Formula & Space group & Theory & Imaginary part of the interband dielectric function at 0.75 eV \\
\hline
Ga$_{2}$Ir$_{4}$La$_{17}$Ni$_{9}$ & C2/m & ML-r2SCAN & 45.2 \\
CuO$_{3}$Os & Im$\bar{3}$ & ML-r2SCAN+U & 18.2 \\
NbO & P$\bar{6}$2m & ML-r2SCAN & 15.4 \\
Au$_{6}$Sc$_{5}$Y & Cmmm & ML-r2SCAN & 30.9 \\
Bi$_{3}$Sr & Imm2 & ML-r2SCAN+rVV10 & 35.5 \\
AsCu$_{2}$MgN & Cmcm & ML-r2SCAN & 30.2 \\
Au$_{5}$Cu$_{2}$Sc$_{4}$ & P2/m & ML-r2SCAN & 50.3 \\
Mg2AuGa & P63/mmc & ML-r2SCAN & 15.4 \\